Estimates, from a fitted model

For each compound: ML-estimated Debye temperature Θ_D [K]; ML-estimated volume per atom [Å^3]; ML-estimated bulk modulus [GPa]
ZrCrP, 497 14.87 165
I2O7, 275 14.39 28.2
Yb3Si8, 418 17.41 93
SnTiSe, 316 19.77 92
CaNi2.7Co0.3Ru4S12, 393 15.94 119
Ta5Si6, 442 15.06 211
Sr2CuTe0.18W0.82O6, 367 12.41 138
AlGaS3 [Cc, no. 9], 339 21.4 45.9
CeSn, 210 30.5 58
YSiSe, 319 22.8 60
LaOs4O12, 389 12.34 165
DySnRh2, 286 17.80 151
TiGa2Pt, 322 15.32 150
Zr2.1Ni2Sn0.9, 354 17.06 148
PrScSe, 256 24.9 67
Zn2GaNi [Fm-3m, no. 225], 327 13.68 111
CsCSP [Pnma], 135 29.4 13.4
BH10Hf4N3, 404 9.00 99
LiYAs2, 307 19.68 67
BaFeS2 [P4/nmm], 261 24.4 48.5
RbNaO, 264 18.82 35.5
MgNi3C0.8712Ru0.0968, 315 11.08 163
Ca2CuTeO6, 458 11.79 128
FeIrGe, 292 13.67 199